GaN(101̄0) (wurtzite type)/Hf(0001) interface by ML-r2SCAN+rVV10 with HSE06 band edges -> n-SBH 0.89 eV